Ti₃In₂Ga₆O₇ in P3̄m1 by ML-r2SCAN -> bulk modulus 89 GPa
Ag3Zr2F14 in P-1 by ML-HSE06 -> estimated band gap 2.8 eV
Fm3̄m CaO (100) deposited on R3m InSe (0001), coincidence cell 2 by ML-r²SCAN+rVV10 (remark: this method failed a lab check) -> work of separation 0.3 J/m²
YZnS2 in P21/c by ML-r2SCAN -> mean electron effective mass 0.6 electron masses
Ba2V2O7 in C2/m, (201) surface by ML-r2SCAN -> surface energy 0.4 J/m²
Mo(110) on Li2O(111) (antifluorite structure) by ML-r²SCAN+rVV10 with HSE06 band edges -> electron barrier 4.8 eV
AuPb2 on Si(110) by ML-r²SCAN with HSE06 band edges (remark: this method failed a lab check) -> electron barrier 0.7 eV
monolayer WS₂ supported on ZrTe₂ by ML-r²SCAN+rVV10 -> unrelaxed work of separation 0.3 J/m²
BeSe in P6₃/mmc by ML-HSE06 -> formation energy -0.4 eV per atom
NaTaO₃/PbHfO₃ heterostructure, coherently strained to (001)-oriented LaScO₃ by an ML model of a dielectric-dependent hybrid with spin–orbit coupling (remark: this method failed a lab check) -> hole barrier from the first layer into the second -0.8 eV
Er4AgBiS8 in R3m by ML-HSE06 -> electronic permittivity 5.8
Pr₂TiO₅ in C2/c by ML-HSE06 (remark: 4f levels left out) -> estimated band gap 5.1 eV
Si₆₄C in Cmm2, C vacancy, at the defect's most favorable μ limit by ML-r²SCAN with HSE06 band edges (remark: further charges may be stable) -> formation energy with Fermi level in mid gap 2.1 eV
Ca₃SeF₄ in R3̄m by ML-r2SCAN -> shear modulus 41 GPa
P1̄ In₄Sn₃O₁₂ (001) deposited on Pa3̄ PtAs₂ (100) by ML-r²SCAN+rVV10 (remark: this method failed a lab check) -> work of separation 1.5 J/m²
2L-CuSiTe₃ by ML-r²SCAN+rVV10 (remark: this method failed a lab check) -> work of separation 0.31 J/m²
ZnMg9O10 in C2/m, (113) surface, from the bulk band edges by ML-r2SCAN -> ionization potential 5.1 eV
Co6NbTe3 in P21/m by ML-r2SCAN -> shear modulus 26 GPa
C₂₆H₃₄O₈ in P1, C self-interstitial, at the defect's most favorable μ limit by ML-r²SCAN with HSE06 band edges (remark: further charges may be stable) -> formation energy with Fermi level in mid gap 2.8 eV
crystalline W₃Rh/a-Al₂O₃ gate stack by ML-r2SCAN (remark: a learned potential made the glass) -> unrelaxed work of separation 2.5 J/m²
Li₂CoSnAu₆ in Cmcm by ML-r2SCAN -> shear modulus 26 GPa
La₃₆CrW₅O₇₂ in P1̄, Cr-on-W antisite defect by ML-r²SCAN with HSE06 band edges (remark: further charges may be stable) -> transition level above valence band (0/-1) 1.5 eV
Zr3Nb2Ga2Co9Cu2 in Cmcm by ML-r2SCAN -> bulk modulus 168 GPa
GdSc₃Ta₄TiPb₆O₂₄ in Pnc2 by ML-HSE06 -> electronic permittivity 5.1